Approximate values from a learned model (not calculations)

compound & space group & functional & Debye characteristic temperature [K] \\
\hline
Dy2ZnTe4 & Pnma & ML-r2SCAN & 179 \\
Ba3Ti4In8Ni4Ge9 & P1 & ML-r2SCAN & 300 \\